Estimates for ideal, clean interfaces

Q: What does estimated r2SCAN+rVV10 give for Cmc21 BaZnF4(010) on I-42d ZnSnAs2(101)?
A: The work of separation is 0.4 J/m^2.

Task: estimate the estimated r2SCAN+rVV10 result for cubic Cs (111) on top of cubic AuZn (111).
Answer: work of separation 1.1 J/m^2